Estimates from a network trained on simulations (not simulated directly):

Calculations on orthorhombic NaAsSe2 (space group Cmcm, orthorhombic) (at a temperature of 300 K) with ML-r²SCAN+rVV10 yield an isotopically pure lattice thermal conductivity of 1.2 W m-1 K-1. With ML-HSE06 hybrid DFT, we obtain for SiYAlON glass (29.8 at.% Si, 7 at.% Y, 1.9 at.% Al, 38 at.% O and 23.3 at.% N) (remark: a learned potential made the glass) an estimated Eg including tail states of 4.5 eV. Calculations on tetragonal As3H15C10O7 (space group I-4, tetragonal) with ML-r²SCAN+rVV10 yield a formation energy from the elements of -0.4 eV per atom. Calculations on MnSb (10-11) [P63/mmc] on top of SrTiN2 (001) [P4/nmm] with ML-r²SCAN+rVV10 (remark: this method failed a lab check) yield a separation work of 1.3 J m-2.